Surrogate-model predictions

Task: estimate the ML-predicted HSE06 result for mobile interstitial Hf carrying total charge +2 in SnO2 (rutile).
Answer: migration enthalpy 1.84 eV

Q: What does surrogate HSE06 give for Ga on Y's site next to Mg on Y's site in bixbyite Y2O3 (remark: shallow levels aren't counted)?
A: The ε(0/-1) referenced to the valence band edge is 1.21 eV.

Q: What does surrogate HSE06 give for the nearest-neighbour pair of Ga on the Sb sublattice and a single C atom replacing Ga in zinc-blende GaSb?
A: The stabilization energy of the pair in C_Ga(+1) + Ga_Sb(-1) → C_Ga–Ga_Sb(0) is 0.85 eV.

Q: What does ML-HSE06 give for the 1NN complex of B occupying one Be site with Lu on the Be sublattice in wurtzite BeO (remark: shallow levels aren't counted)?
A: The -2/-3 thermodynamic level (from VBM) is 8.27 eV.